Learned estimates of DFT results for materials that may not exist (not simulated directly)

Calculations on Lu₂Ni₂O₇ in C2/m with ML-r2SCAN+U yield an energy difference from the first conduction band to the next with the same spin of 0.12 eV.

Calculations on FrCoF6 in P-1 with ML-r2SCAN+U yield an energy difference from the first conduction band to the next with the same spin of 0.08 eV.

With ML-r2SCAN+U, we obtain for Mn4B6O13 in I-43m an energy difference from the first conduction band to the next with the same spin of 0.59 eV.

With ML-r2SCAN+U, we obtain for RaSrMnWO₆ in F4̄3m an energy difference from the first conduction band to the next with the same spin of 0.13 eV.

Calculations on Ra₂CaNpO₆ in C2/m with ML-r2SCAN+U yield an energy difference from the first conduction band to the next with the same spin of 0.01 eV.

Calculations on V₂(CO₃)₃ in P1 with ML-r2SCAN+U yield an energy difference from the first conduction band to the next with the same spin of 0.09 eV.

Calculations on Ca₃Ti₂VO₉ in C2/m with ML-r2SCAN+U yield an energy difference from the first conduction band to the next with the same spin of 0.07 eV.

With ML-r2SCAN+rVV10, we obtain for Cu₄Pt₃SiO₁₂ in Pmm2 an energy difference from the first conduction band to the next with the same spin of 0.03 eV.

Calculations on CaGdF5 in C2221 with ML-r2SCAN yield an energy difference from the first conduction band to the next with the same spin of 0.00 eV.

With ML-r2SCAN+rVV10, we obtain for Rb2LiNpSe4 in P2/m an energy difference from the first conduction band to the next with the same spin of 0.03 eV.

With ML-r2SCAN+rVV10, we obtain for KYMnSe₃ in Cmcm an energy difference from the first conduction band to the next with the same spin of 0.02 eV.

Calculations on MgFeTi(AsO4)3 in R3c with ML-r2SCAN+U yield an energy difference from the first conduction band to the next with the same spin of 0.00 eV.